Approximate values: calculated results with some random noise added.

For interstitial molybdenum (Mo_i) diffusion in diamond-cubic germanium (Fd-3m, 1+ charge state, unpaired electrons: 1) (remark: The search reached its limit of time before it had tried every likely hop, so a lower path is likelier than usual; The program warned of excitonic_instability at the lowest form or on the highest hop, so an electronic state may not be the lowest; If the spin changes on the way, to 3 unpaired electrons, the barrier in r2SCAN could be as low as 0.68 eV; If the spin changes on the way, to 5 unpaired electrons, the barrier in r2SCAN in the smaller cell could be as low as 0.83 eV), we find the approximate HSE06 energy barrier for three-dimensional migration to be about 1.0 eV.
The approximate r2SCAN energy barrier for three-dimensional migration for the indium–vacancy pair moving on the cadmium sublattice in zinc blende cadmium(II) telluride (F-43m, 1- charge state) is 1.35 eV.
System: the cadmium–vacancy pair moving on the zinc sublattice in zinc blende ZnTe (F-43m, 2- charge state); functional: approximate HSE06; energy barrier for three-dimensional migration: about 1.3 eV.
Approximate r2SCAN | interstitial gallium (Ga_i) diffusion in wurtzite aluminium nitride (P6_3mc, 1+ charge state) | migration energy in the (0 0 1) plane | 0.43 eV
For reference, the approximate r2SCAN migration energy in the (0 0 1) plane for interstitial molybdenum (Mo_i) diffusion in rhombohedral lithium metatantalate (R3c, 6+ charge state) (remark: In r2SCAN the search met a form with two or more host atoms on other elements' sites, 2.7 eV under the path's top; The lowest form's or the saddle's largest moves, in the smaller cell and then in HSE06, add up to over 0.8 Å, so HSE06's value is less sure) is about 4.05 eV.
What does approximate HSE06 give for the energy barrier for three-dimensional migration of F migration by the vacancy mechanism in HfSiO4 (I41/amd, zircon-type, on O's site, paired with a vacancy of O, charge +3) (remark: The guest and the vacancy have formal charges of one sign, so they may repel, and be kept together only by the definition; The r2SCAN search in 324 sites also met a path whose top is at only about 1.7 eV)? 2.2 eV.
